Within ML-DFT (r2SCAN), the a-Al₂O₃/V₃Mn interface (remark: a learned potential made the glass) is found to have a unrelaxed work of separation of 2.88 J/m².

a stack of two In₂Se₅ monolayers was studied in ML-r2SCAN+rVV10 (remark: this method failed a lab check), where its work of separation equals 0.317 J/m².

glassy Te₄₅Se₄₄Si₁₁ was studied in ML-r2SCAN+D3 (remark: a learned potential made the glass), where its formation energy equals -0.04 eV/atom.

Within ML-DFT (r2SCAN), Ba₉In₁₂Pd₁₇ (112̄0) in #194 is found to have a work function of 3.04 eV.